Estimates from a network trained on simulations for possibly hypothetical materials (not calculations).

When GaRuV$_2$ (F-43m, no. 216) is calculated with ML-r2SCAN meta-GGA, the E$_{form}$ is -0.37 eV atom⁻¹.
We ran ML-r2SCAN meta-GGA on a (0001)-oriented PuBi$_3$Na$_4$O$_{12}$ surface (R-3, no. 148) and found that its VBM depth below vacuum is 5.32 eV.
We ran ML-r2SCAN meta-GGA on La2SeF4 (P42/mnm) and found that its ε$_s$ is 15.0.
When the point defect O$_\text{i}$ in Dy$_2$O$_3$ (Pbcn, no. 60) is calculated with ML-HSE06 hybrid DFT (remark: further charges may be stable; 4f levels left out), the (+/0) level relative to the valence band maximum is 0.63 eV.
We ran ML-r²SCAN+U and HSE06 on NiY$_2$SiO$_6$ (P6$_3$, no. 173) and found that its electronic contribution to the dielectric constant is 3.66.
We ran ML-HSE06 hybrid DFT on PdNi$_2$Cs$_2$S$_4$ (Fmmm, no. 69) and found that its predicted band gap is 2.22 eV.
We ran ML-r²SCAN+rVV10 with HSE06 band edges on the point defect Ge$_\text{As}$ in As$_2$Se$_2$S (C2/m, no. 12) (at the allowed chemical potentials that minimize its formation energy) (remark: further charges may be stable) and found that its defect formation energy at mid-gap is 0.38 eV.
When MgMoN2 (P63/mmc) is calculated with ML-r2SCAN meta-GGA, the hole effective mass is 0.43 m_0.
When PdNiTe (P2$_1$/m, no. 11) is calculated with ML-r²SCAN+rVV10, the E$_{form}$ is -0.19 eV atom⁻¹.
We ran ML-r²SCAN, quasi-harmonic to first order on RbBaAs (F-43m) and found that its mean linear thermal expansion coefficient at 300 K from r2SCAN is 16.6 ppm/K.
When AmNaS$_2$ (R-3m, no. 166) is calculated with ML-HSE06 hybrid DFT, the predicted band gap is 1.27 eV.
When a (100)-oriented FeW$_2$N$_2$ surface (P4/mbm, no. 127) is calculated with ML-r2SCAN meta-GGA, the work function Φ is 4.44 eV.
We ran ML-HSE06 + SOC on the interface of Si$_{0.15625}$Ge$_{0.71875}$Sn$_{0.125}$ with Ge$_{0.75}$Si$_{0.25}$ (substrate: Si$_{0.5}$Ge$_{0.5}$(001)) (remark: this method failed a lab check) and found that its valence band offset (first layer relative to the second layer) is 0.37 eV.
We ran ML-r²SCAN+rVV10 on a (001)-oriented C$_5$H$_6$ClN$_3$O surface (Pnma, no. 62) and found that its E$_{surf}$ is 0.16 J/m².
We ran ML-r2SCAN meta-GGA on Al$_{14}$Te$_{16}$Ir$_7$Rh$_{15}$Se$_7$ (P4/mmm, no. 123) and found that its predicted band gap is 0.00 eV.
When P42/nmc HfO2(001) on P42/mnm SnO2(101) is calculated with ML-r²SCAN+rVV10 (remark: this method failed a lab check), the work of separation is 2.83 J/m².